Properties predicted by machine learning for known or invented materials (not first-principles results)

LaZn₆Ga₂ in P4/mmm; ML-r2SCAN; spectral reflectance R(λ) at 550 nm: 65.8 %
AgGa₅Be₂ in P1; ML-r2SCAN; spectral reflectance R(λ) at 550 nm: 75.5 %
Rb₃Y₉BiO₅ in Amm2; ML-r2SCAN; spectral reflectance R(λ) at 550 nm: 35.9 %
BeScY2Sb4 in P2/m; ML-r2SCAN+rVV10; spectral reflectance R(λ) at 550 nm: 36.4 %
Mg3Au4Al in P4/mmm; ML-r2SCAN; spectral reflectance R(λ) at 550 nm: 85.1 %
HfCo6Ga6 in Immm; ML-r2SCAN; spectral reflectance R(λ) at 550 nm: 52.1 %
La₂RhP in R3m; ML-r2SCAN+rVV10; spectral reflectance R(λ) at 550 nm: 43.7 %
SrPtGa2Ge in Cmcm; ML-r2SCAN; spectral reflectance R(λ) at 550 nm: 55.2 %
SrRuCuGa₂ in P4/nmm; ML-r2SCAN; spectral reflectance R(λ) at 550 nm: 61.1 %
Sr₂MgIn₃Al₄ in P4̄m2; ML-r2SCAN; spectral reflectance R(λ) at 550 nm: 60.4 %
AuCo₃La in C2/m; ML-r2SCAN+rVV10; spectral reflectance R(λ) at 550 nm: 54.6 %
ZrAuIn₂ in Amm2; ML-r2SCAN; spectral reflectance R(λ) at 550 nm: 55.1 %
CoAuP in P6̄2m; ML-r2SCAN; spectral reflectance R(λ) at 550 nm: 49.7 %
TlSn₆GePd₂₀ in C2/m; ML-r2SCAN; spectral reflectance R(λ) at 550 nm: 58.1 %
Sc₄CN₅ in I4/mmm; ML-r2SCAN; spectral reflectance R(λ) at 550 nm: 22.1 %
Ag₄GaSe₅ in I4/m; ML-r2SCAN+rVV10; spectral reflectance R(λ) at 550 nm: 27.9 %
Sc₃Ir₄Pt₂ in C2/m; ML-r2SCAN; spectral reflectance R(λ) at 550 nm: 57.2 %
Y₄TaPd₅Pt in I4̄m2; ML-r2SCAN; spectral reflectance R(λ) at 550 nm: 49.1 %
HfNb₃Mo₂ in P4/mmm; ML-r2SCAN; spectral reflectance R(λ) at 550 nm: 58.6 %
SmRu₂Si₆ in Immm; ML-r2SCAN; spectral reflectance R(λ) at 550 nm: 48.7 %
PtTi4S8 in C2/m; ML-r2SCAN; spectral reflectance R(λ) at 550 nm: 35.3 %
Ni₉Au₂Zn in P4/mmm; ML-r2SCAN; spectral reflectance R(λ) at 550 nm: 65.3 %
Ti₄Ga₂P₃ in Amm2; ML-r2SCAN; spectral reflectance R(λ) at 550 nm: 49.9 %
La₃SCl₃ in Pm3̄m; ML-r2SCAN+rVV10; spectral reflectance R(λ) at 550 nm: 37.4 %
Mo₃Cr₅ in Cmmm; ML-r2SCAN; spectral reflectance R(λ) at 550 nm: 59.3 %
Sc₄ZrPd₅ in P4/mmm; ML-r2SCAN; spectral reflectance R(λ) at 550 nm: 45.4 %
Zn₂NiPt in I4̄m2; ML-r2SCAN; spectral reflectance R(λ) at 550 nm: 59.0 %
filled skutterudite SrRu₄P₁₂; ML-r2SCAN; spectral reflectance R(λ) at 550 nm: 37.6 %
Ca2La6Ga8Co5Sn4Rh15 in P4/mbm; ML-r2SCAN; spectral reflectance R(λ) at 550 nm: 51.6 %
Ca₃YIn₃Ag in P6₃/mmc; ML-r2SCAN; spectral reflectance R(λ) at 550 nm: 59.1 %
Ta₃TiAgP₃Au₁₆ in Pmm2; ML-r2SCAN; spectral reflectance R(λ) at 550 nm: 54.5 %
La₈Ni₆Ir₉Ru₂ in Immm; ML-r2SCAN; spectral reflectance R(λ) at 550 nm: 58.2 %